Estimated by a model fitted to DFT

Compound, Method, Remark, Interfacial work of separation [J/m²]
Im-3m K(110) on Im-3 IrSb3(110), surrogate r²SCAN+rVV10, this method failed a lab check: work of separation, 1.22
Fm-3m TiC(100) on Fm-3m InTe(110), surrogate r²SCAN+rVV10, -, 0.74